At the ML-r2SCAN meta-GGA level, MnSn7(311) surface (P-43m, no. 215) shows a surface energy γ of 0.59 J m-2.
At the ML-r2SCAN+rVV10 level, Zn2V2O7(021) deposited on Gd3NbO7(010) (remark: this method failed a lab check) shows an ideal work of separation of 1.40 J m-2.
According to ML-r2SCAN meta-GGA, Sc2AsSe(20-21) surface (P6_3/mmc, no. 194) has a surface energy γ of 1.00 J m-2.
At the ML-r2SCAN+rVV10 level, In3Cu2Ag3Mo12Se18 (P-3m1, no. 164) shows a bulk modulus B0 of 58 GPa.
At the ML-r2SCAN+rVV10 with HSE06 band edges level, the Va(Sn) defect in Cd4Sn3GeAs8 (C2, no. 5) (in the growth that favours it most) (remark: further charges may be stable) shows a defect formation energy E^f for a mid-gap Fermi level of 1.72 eV.
According to ML-r2SCAN+rVV10 with HSE06 band edges, the interface between RuAl(110) and SnO2(110) (rutile structure) has an Ec − EF at the interface of -0.24 eV.
At the ML-r2SCAN meta-GGA level, V5Pd10In4Sb(01-12) surface (R-3m, no. 166) shows an E_vac − EF of 4.43 eV.
At the ML-HSE06 hybrid DFT level, the Fe(Zn) defect in Zn2Si2SbAs3 (C2, no. 5) (remark: further charges may be stable) shows a (0/-1) charge transition level above the VBM of 1.08 eV.
At the ML-r2SCAN meta-GGA level, a VRh3/GaN(10-10) stack shows an interfacial energy γ of 1.90 J m-2.
According to ML-HSE06 hybrid DFT, KLi2AlSe3O12 (P6_3, no. 173) has an estimated band-gap energy of 5.73 eV.
At the ML-r2SCAN meta-GGA level, a (101) slab of LaGaO3 (lanthanum gallium oxide) (Pnma, no. 62) (from the bulk band edges) shows an E_vac − E_VBM of 5.97 eV.
At the ML-r2SCAN with hybrid band edges level, amorphous Pr2Ca2O5 on 4H-SiC (remark: a learned potential made the glass; this method failed a lab check; 4f levels left out) shows an electron injection barrier of -0.45 eV.
At the ML-HSE06 hybrid DFT level, Sc3NiIr3Ru2 (R3m) shows an estimated band-gap energy of 0.00 eV.
According to ML-r2SCAN meta-GGA, a single Au ↔ Ga site swap in Au13Ga3 (Amm2, no. 38) (charge: 0) has a formation energy of a close antisite pair of -0.05 eV.
At the ML-r2SCAN on a learned potential's paths level, migration of the carbon vacancy in C13H11ClO3 (P2_1, no. 4) (ion charge: 2, path: the easiest) shows a diffusion energy barrier of 0.90 eV.
At the ML-r2SCAN+rVV10 level, Y5CoSb2 (Pnma) shows an E_f of -0.80 eV atom⁻¹.
According to ML-HSE06 hybrid DFT, the Sc(Mg) defect in AgMg2ScSe4 (I-42m, no. 121) (remark: further charges may be stable) has a (+1/0) charge transition level above the VBM of 2.42 eV.
According to ML-r2SCAN meta-GGA, amorphous (SnO2)0.496(In2O3)0.241(Al2O3)0.158(Ga2O3)0.105 (remark: a learned potential made the glass) has a static k value of 13.6.
At the ML-r2SCAN meta-GGA level, Hf3Nb4SiC2S16 (Pm) shows a plasma frequency of 1.24 eV.
At the ML-DD-RSH-CAM level, the N(i) defect in CuPN2 (I-4m2, no. 119) (remark: further charges may be stable) shows a (0/-1) charge transition level above the VBM of 2.21 eV.
According to ML-r2SCAN meta-GGA, a Ti5Si3/GaP(110) stack has an interfacial energy γ of 0.39 J m-2.
According to ML-HSE06 on a learned potential's paths, iodine hopping between interstitial positions in Mg2SnI6 (C2/m, no. 12) (ion charge: -1, path: the easiest) has a diffusion energy barrier of 0.28 eV.
According to ML-r2SCAN meta-GGA, amorphous Ni52Co41Ta7 (remark: a learned potential made the glass) has a per-atom formation energy of 0.05 eV atom⁻¹.
At the ML-HSE06 + spin-orbit coupling level, the AlGaAs (31.25% Al)/In0.0625Al0.4375Ga0.5As0.3125P0.6875 heterojunction, coherently strained to (001)-oriented GaAs (remark: this method failed a lab check) shows an electron barrier from Al0.3125Ga0.6875As into In0.0625Al0.4375Ga0.5As0.3125P0.6875 of -0.15 eV.
According to ML-r2SCAN+rVV10, the TaS2–MoTe2 monolayer interface has a Wad (unrelaxed) of 0.36 J m-2.
According to ML-r2SCAN meta-GGA, Cs2La(CO3)(PO4) (P2_1/m, no. 11) has an E_f of -2.60 eV atom⁻¹.
According to ML-HSE06 + spin-orbit coupling, the AlGaAs (12.5% Al)/In0.875Ga0.125As0.8125P0.1875 heterojunction, coherently strained to (001)-oriented InP (remark: this method failed a lab check) has a hole barrier from Al0.125Ga0.875As into In0.875Ga0.125As0.8125P0.1875 of 0.08 eV.
At the ML-r2SCAN with HSE06 band edges level, the Al(i) defect in AlSF (P2_1/m, no. 11) (in the growth that favours it most) (remark: further charges may be stable) shows a defect formation energy E^f for a mid-gap Fermi level of 2.77 eV.
According to ML-r2SCAN meta-GGA, Pt2Ge on InAs(110) has an interfacial energy γ of 0.46 J m-2.
At the ML-r2SCAN meta-GGA level, FeNb4S8 (C2/m, no. 12) shows a plasma frequency of 1.70 eV.
According to ML-r2SCAN+rVV10, a (11-23) slab of Ba3V2O8 (barium orthovanadate) (R-3m, no. 166) has an E_vac − E_VBM of 6.09 eV.
According to ML-HSE06 hybrid DFT, Te4IrO9 (R-3c, no. 167) has an estimated band-gap energy of 1.10 eV.